Calculated results with some random noise added

## bixbyite In2O3, Sn on the In sublattice adjacent to C substituting for O
approximate HSE06 results
neutral complex dissociation energy: 0.43 eV

## wurtzite GaN (P63mc), Be on Ga's site next to interstitial Li
approximate HSE06 results
binding energy in the neutral charge state: 4.15 eV

## Si-I, substitutional C on the Si site as a nearest neighbour of the Ge_Si substitutional defect
approximate HSE06 results
binding energy with pair and constituents neutral: -0.37 eV

## wurtzite AlN (P63mc), Mg in place of one Al atom next to a vacant Al site
approximate HSE06 results
remark: Mg_Al–v_Al(+2) can rearrange into a lower defect; the host may rearrange around Mg_Al–v_Al(+2); Mg_Al–v_Al can rearrange into a lower defect; v_Al can rearrange into a lower defect
binding energy (positive if they attract) (Mg_Al(0) + v_Al(+1) + h⁺ → Mg_Al–v_Al(+2)): 0.17 eV

## InGaZnO4 (P2/m), Ga_Zn-Si_Ga complex, an ordered alloy
approximate HSE06 results
binding energy when E_F lies at the valence band's top: -0.24 eV

## α-quartz SiO2, C_Si substitution paired with a sodium atom at an interstitial site
approximate HSE06 results
remark: C_Si–Na_i can rearrange into a lower defect
stabilization energy of the pair in C_Si(0) + Na_i(+1) → C_Si–Na_i(+1): 0.6 eV

## monoclinic HfO2 (P21/c), one S atom in place of a host O atom with an interstitial O atom as its nearest neighbour
approximate HSE06 results
remark: S_O–O_i(+2) has rearranged away from the named sites
charge-conserving binding energy for S_O(+2) + O_i(0) → S_O–O_i(+2): 3.73 eV